Machine-learning estimates, not calculations

surrogate HSE06 predicts that one W atom in place of a host Hf atom paired with the Cu_i defect at nearest-neighbour distance in monoclinic HfO2 (P21/c) has a binding energy (positive if they attract) (W_Hf(+1) + Cu_i(+1) → W_Hf–Cu_i(+2)) of 0.16 eV.